Learned estimates of DFT results for known or invented materials (not simulated directly).

Task: estimate the ML-r2SCAN result for HfV2Zn4 (P-6m2).
Answer: formation enthalpy -0.14 eV per atom

Task: estimate the ML-r2SCAN with HSE06 band edges result for the ScGe–CdS(10-10) interface (remark: this method failed a lab check).
Answer: n-type barrier height -0.05 eV

Q: What does ML-r2SCAN give for nickel containing dissolved niobium at 550 kelvin?
A: The grain-boundary segregation free energy ΔG_seg is -0.62 eV.

Q: What does ML-r2SCAN+rVV10 give for Pt and Fe on each other's sites in AuPtFe (No. 198) (charge: 0)?
A: The total energy change on exchanging the positions of two nearby atoms is 0.32 eV.

Task: estimate the ML-r2SCAN result for the (011) facet of Y5Ni4 (No. 62).
Answer: surface energy 1.19 J/m2

Q: What does ML-r2SCAN+rVV10 with HSE06 band edges give for the As(01-12)–single-layer MoS2 interface (remark: this method failed a lab check)?
A: The n-type barrier height is 0.40 eV.

Q: What does ML-r2SCAN give for Sc2Hf2O5S2 (No. 139) (temperature: 300)?
A: The isotope-pure κ_ph at T = 300 K, averaged over directions (BTE, r2SCAN) is 8.2 W/(m K).

Task: estimate the ML-r2SCAN+U+rVV10 result for BiIrI6 (No. 163).
Answer: valence-band hole effective mass 2.22 m_e

Q: What does ML-r2SCAN give for Nd3Mg6H2Pd30 (No. 62)?
A: The plasma frequency ω_p is 2.97 eV.

Task: estimate the ML-r2SCAN on a learned potential's paths result for Y vacancy migration in YAlN2 (No. 26) (ion charge: 3, path: the easiest).
Answer: migration barrier 1.72 eV

Task: estimate the ML-r2SCAN with HSE06 band edges result for Sb substituting for Ge in ordered Ge0.75Si0.25O2 (No. 154) (under the most favorable growth conditions for the defect) (remark: further charges may be stable).
Answer: defect formation energy at mid-gap 0.92 eV

Q: What does ML-r2SCAN+rVV10 give for Rb2CuI2Cl2 (Cmce) (remark: without LO-TO splitting)?
A: The highest Γ-point phonon frequency is 279 1/cm.

Task: estimate the ML-HSE06 result for Zn on Co's site in Zn3CoS4 (I4/m) (remark: further charges may be stable).
Answer: ε(+1/0) − E_v 0.07 eV

Task: estimate the ML-r2SCAN result for largely disordered BeTa on amorphous ZrO2 with 7 O/nm² between them (remark: a learned potential made the glass; this method failed a lab check).
Answer: effective metal work function 3.76 eV

Q: What does ML-r2SCAN+rVV10 give for BaYAlS4 (Cc)?
A: The predicted VBM–CBM gap is 2.83 eV.

Task: estimate the ML-r2SCAN result for YSiTeIr2S3 (P-1).
Answer: formation enthalpy -1.03 eV per atom